# Machine-learning estimates for materials that may not exist

ML-DFT-r2SCAN run on AlGa2Fe3Au6 [P-3m1] finished: ω_p = 4.92 eV
ML-r2SCAN, from the Fermi surface run on Nb4Li3Si3 [R3m] finished: average plasma frequency = 2.78 eV
ML-DFT-r2SCAN run on Ba6Nb2As9Pd16 [Pnnm] finished: ω_p = 1.97 eV
ML-DFT-r2SCAN run on Li2Cu3Sb2 [R3m] finished: ω_p = 4.82 eV